Machine-learning estimates, not calculations

ML-estimated DFT-HSE06 predicts that O-site C next to Hf-site Ag (CO–AgHf) in ferroelectric orthorhombic HfO<sub>2</sub> (remark: shallow levels aren't counted) has a transition level above valence band (-3/-5) of 3.98 eV.